Estimates, from a fitted model

Columns: ML-estimated atomic volume Ω [Å³ per atom]; ML-estimated formation enthalpy [eV atom⁻¹]; ML-estimated linear thermal expansion coefficient [×10⁻⁶ K⁻¹]; ML-estimated polycrystalline bulk modulus [GPa]
KV4Cu3O12, 10.3 -1.99 10.8 172
W3Pb2O8, 13.6 -1.82 7.8 117
RbLuIn2SeO7, 15.6 -2.11 13.4 69
Ta3.94I8Os0.06S9, 29 -0.66 22.4 21.2
Rb2Mn3Bi6Se13, 28 -0.60 16.5 32.9
CuH6Ta6BrNO4, 11.5 -1.14 10.8 102
ZnH10C4Se2Cl2, 13.0 -0.23 26.8 11.0
CsPbCO3H, 17.7 -1.34 22.0 23.8
Cs7S22Y8, 28 -1.80 16.3 38.6
TbTa3O9 [No. 62], 12.2 -3.30 6.6 171
Sr2CrF7, 13.7 -3.75 17.6 63
InPt5, 15.7 -0.22 9.8 235
RbY2AgSe4, 27 -1.69 15.0 46.8
H4N2S9SeTe [No. 2], 18.6 0.00 26.4 13.9
P2MgSn4, 25 -0.23 13.0 53
Ge0.04Sn0.96S2, 23 -0.51 11.1 29.1